Surrogate-model predictions

{"formula": "Fm-3m Li2O (111) covered by P63/mmc Al5C3N (0001)", "xc": "ML-predicted r2SCAN+rVV10", "interface separation energy [J/m²]": 1.67}
{"formula": "Pm-3m ZrRu(100) on P63/mcm Sc5Si3(10-10)", "xc": "ML-predicted r2SCAN+rVV10", "interface separation energy [J/m²]": 4.66}
{"formula": "Fm-3m Na2S (110) covered by Fm-3m Ca (110)", "xc": "ML-predicted r2SCAN+rVV10", "remark": "this method failed a lab check: work of separation", "interface separation energy [J/m²]": 0.64}
{"formula": "P4/nmm BiOI (001) covered by I-4 Cu2ZnSnSe4 (100)", "xc": "ML-predicted r2SCAN+rVV10", "interface separation energy [J/m²]": 0.2}
{"formula": "Pm-3m Ca3PN (100) covered by Fm-3m Au (100)", "xc": "ML-predicted r2SCAN+rVV10", "remark": "this method failed a lab check: work of separation", "interface separation energy [J/m²]": 1.85}
{"formula": "Fm-3m Mg2Ge (110) covered by P213 CoSi (110)", "xc": "ML-predicted r2SCAN+rVV10", "remark": "this method failed a lab check: work of separation", "interface separation energy [J/m²]": 2.16}
{"formula": "R-3m RbDyS2 (0001) covered by Pnnm InS (010)", "xc": "ML-predicted r2SCAN+rVV10", "interface separation energy [J/m²]": 0.35}
{"formula": "R32 Ni3Se2 (11-20) covered by R32 Ni3S2 (01-12)", "xc": "ML-predicted r2SCAN+rVV10", "interface separation energy [J/m²]": 2.89}